Estimates, from a fitted model

Columns: ML-estimated highest phonon frequency [cm⁻¹]; ML-estimated formation enthalpy [eV atom⁻¹]
ZnSe0.8Te0.2O4: 928, -1.2
Cu₃Se₂Cl₂: 276, -0.47
KGaS₂ (potassium gallium disulfide): 394, -1.3
AgDyNa₂P₂S₈: 571, -1.0
Ag₂Na₂: 164, 0.01
N₂PtB₂: 1613, -0.76
Sr1.724H2.447Cl0.73Br0.27: 1060, -1.3
La2Ni0.8Rh0.2V4.15: 318, -0.04
Mg₃TeO₆ (magnesium orthotellurate) [R3]: 760, -2.5
TaNa₃O₈ [I4̄2m]: 876, -1.6
Cu0.96Co0.04Ge2N3: 821, -0.14
YSc3(FeO3)4: 691, -2.8
TaLaBa₂O₆: 779, -3.4
NbY₈K₃: 179, 0.01
B6Ga3GdO18Sm2: 1300, -3.0
NbPr₃O₇ [C222₁]: 803, -3.5